Machine-learning estimates, not calculations

With ML-estimated HSE06, we obtain for Mg substituting for Si adjacent to a single Na interstitial in β-Si3N4 (remark: shallow levels aren't counted) a transition level above valence band (+1/0) of 0.1 eV.
Calculations on the B_Hf-Si_Hf complex in Hf0.5Zr0.5O2 in hafnia's polar orthorhombic form, with Hf and Zr in alternate (001) planes with ML-predicted HSE06 (remark: shallow levels aren't counted) yield a 0/-1 charge-state transition energy above the VBM of 1.18 eV.
Calculations on the first-neighbour pair formed by the Lu-on-Ga substitution and a vacant Ga site in zinc-blende GaAs with surrogate HSE06 (remark: shallow levels aren't counted) yield an energy of the 0/-1 transition above the valence band top of 0.23 eV.
Calculations on Cu on Al's site next to interstitial H in corundum (Al2O3) with ML-HSE06 (remark: shallow levels aren't counted) yield a transition level for -1/-3 relative to the VBM of 6.63 eV.
Calculations on the N interstitial with one Cu atom in an interstitial position as its nearest neighbour in α-quartz SiO2 with ML-estimated HSE06 (remark: shallow levels aren't counted) yield a +3/+2 thermodynamic level (from VBM) of 0.06 eV.
Calculations on the first-neighbour pair formed by interstitial Li and one Ge atom in place of a host Ga atom in wurtzite GaN in P63mc with surrogate HSE06 (remark: shallow levels aren't counted) yield a +2/0 level, VBM-referenced of 3.19 eV.
With ML-estimated HSE06, we obtain for the nearest-neighbour configuration of the Mn_i defect and a vacancy on the O sublattice in rutile GeO2 (remark: shallow levels aren't counted) a transition level above valence band (+2/+1) of 2.35 eV.
Calculations on a nearest-neighbor pair of substitutional Si on the O sublattice and P substituting for Hf in m-HfO2 with estimated HSE06 (remark: shallow levels aren't counted) yield a ε(+1/-1) − E_V of 3.17 eV.
With surrogate HSE06, we obtain for a complex of the W_Al substitutional defect and the Re-on-Al substitution at nearest-neighbour separation in wurtzite AlN (remark: shallow levels aren't counted) a transition level above valence band (-1/-2) of 5.22 eV.
Calculations on Be on W's site next to interstitial Fe in bulk 2H-WS2 with ML-estimated HSE06 (remark: shallow levels aren't counted) yield a ε(0/-1) referenced to the valence band edge of 0.32 eV.
Calculations on interstitial silicon beside phosphorus at a silicon site in diamond cubic Si in Fd-3m with surrogate HSE06 (remark: shallow levels aren't counted) yield a 0/-1 level relative to the VBM of 0.83 eV.
With surrogate HSE06, we obtain for a Zn_Sn substitution next to an extra, interstitial iron atom in litharge-type SnO (remark: shallow levels aren't counted) a transition level above valence band (+1/0) of 0.13 eV.